Task: estimate the ML-r2SCAN and r2SCAN+rVV10 result for Fr4TlHBr5 (Pbca).
Answer: ε$_{s}$ 8

Q: What does ML-r²SCAN give for the crystalline Mo$_{3}$HfN$_{4}$/a-SiO$_{2}$ interface (remark: a learned potential made the glass)?
A: The work per unit area to separate the interface without relaxation is 1.1 J m-2.

Q: What does ML-r²SCAN give for Y$_{3}$Ag$_{3}$Sn$_{2}$Pt$_{9}$ (No. 2)?
A: The bare plasma frequency ω$_{pl}$ is 3.3 eV.

Task: estimate the ML-r²SCAN result for Nb in Ni at 500 K.
Answer: Gibbs free energy of grain boundary segregation -0.6 eV